Estimates, from a fitted model

compound | ML-estimated volume per atom [Å³]
C15H13Cl4N3Zn0.99Be0.01 [Imm2, orthorhombic] 12.15
NiRh2O4 10.78
Rh3MnTa2 14.96
Cd6Al10S21 22.6
Pd3(WO4)2·8H2O 9.92
HfB4H16 10.16
ordered Sn0.5Ge0.5O2 10.64
TaGd3O7 13.66